Machine-learning estimates, not calculations

| crystal | symmetry | system | theory | remark | (-1/0) CTL above the VBM [eV] |
|---|---|---|---|---|---|
| 4H-SiC | P63mc | Be on Si's site next to interstitial Ni | surrogate HSE | shallow levels aren't counted | 1.49 |